# Properties predicted by machine learning for materials that may not exist

| crystal | symmetry | theory | vibrational free energy (100 K) [meV/atom] |
|---|---|---|---|
| O₄Sr₂Zr | I4/mmm | ML-r²SCAN | 47.7 |
| Ta3Se4 | P63/m | ML-r²SCAN | 25.9 |
| EuO₈TlW₂ | C2/c | ML-r²SCAN | 60.8 |
| BPd₂Ti₆ | P6̄2m | ML-r²SCAN | 37.5 |
| Cu₂F₁₂Hg₂Sc | P1̄ | ML-r²SCAN | 41.3 |
| CsCdInTe3 | P21 | ML-r²SCAN | 3.7 |
| Zr3Rh5 | Pbam | ML-r²SCAN | 23.2 |
| Be4TeSe2O | I-42m | ML-r²SCAN | 66.0 |